Compound	Symmetry	Case	Method	Remark	Result
V5Ru6Si(111) surface	P2/m, #10	-	ML-DFT (r2SCAN)	-	surface energy 2.76 J/m²
SnGeS3	P21/c, #14	-	ML-r2SCAN and r2SCAN+rVV10	-	electronic permittivity 7.29
ordered K1.75Na0.25Se0.5S0.5	P321, #150	-	ML-hybrid DFT (HSE06)	-	predicted band gap 2.91 eV
Pd2AlSn3	I-42d	-	ML-DFT (r2SCAN)	-	shear modulus 28.6 GPa
La5ScTiS11	P21/c, #14	-	ML-DFT (r2SCAN)	-	mean lattice thermal conductivity with one isotope of each element at 300 K by the Boltzmann equation in r2SCAN 1.42 W/(m K)
Zr2Rh on H-terminated diamond(001)	-	-	ML-r2SCAN with HSE06 band edges	this method failed a lab check	electron barrier 4.09 eV
Mg8O7S	F-43m	S on Mg's site	ML-r2SCAN with HSE06 band edges	further charges may be stable	transition level above valence band (+1/0) 1.54 eV
Hf6BeSnGe3Os3	P-6m2, #187	-	ML-DFT (r2SCAN)	-	bulk modulus 167 GPa
Lu2Zn9Ge4F24	P-1	-	ML-r2SCAN+D4	-	bulk modulus 32.8 GPa
P3121 AlPO4(0001) on R-3c TeO3(10-11)	-	-	ML-r2SCAN+rVV10 with HSE06 band edges	-	valence offset (film less substrate) 0.26 eV
Ba3AuF9	Pnma	(013) surface	ML-DFT (r2SCAN)	-	ionization energy 7.09 eV
CsKAgNbS4	C2/c, #15	-	ML-r2SCAN, without spin-orbit coupling, over all directions	-	electron effective mass 3.7 electron masses